# Output of a DFT surrogate for possibly hypothetical materials (not first-principles results)

With ML-HSE06, we obtain for CuZrS (Cm) a predicted band-gap energy of 0.00 eV.

Calculations on HgTeO3 (mercury(II) tellurite) (P3m1) with ML-DD-RSH-CAM with spin-orbit coupling yield a predicted band-gap energy of 3.68 eV.

Calculations on NbAg5F6 (C2/m) with ML-HSE06 yield a predicted band-gap energy of 0.00 eV.

With ML-HSE06, we obtain for InPtSr2O6 (Fm-3m) a predicted band-gap energy of 0.00 eV.

Calculations on RbSn3As2Se2 (P-4m2) with ML-HSE06 yield a predicted band-gap energy of 0.00 eV.

With ML-HSE06, we obtain for ScFe2(AsO4)2 (C2/c) a predicted band-gap energy of 2.58 eV.

Calculations on Cu2Se3O6 (P-1) with ML-HSE06 yield a predicted band-gap energy of 1.09 eV.

Calculations on FeVLaBeO6 (Cm) with ML-HSE06 yield a predicted band-gap energy of 2.34 eV.

With ML-HSE06, we obtain for PrTi2AlSi8 (P-4m2) (remark: 4f levels left out) a predicted band-gap energy of 0.00 eV.

With ML-HSE06, we obtain for Sn3In2AlAu4 (P3m1) a predicted band-gap energy of 0.00 eV.

With ML-HSE06, we obtain for RuSnBaO5 (Pbam) a predicted band-gap energy of 1.93 eV.

Calculations on Mg2Hf3SrBa6Te5Se10 (Cm) with ML-HSE06 yield a predicted band-gap energy of 1.17 eV.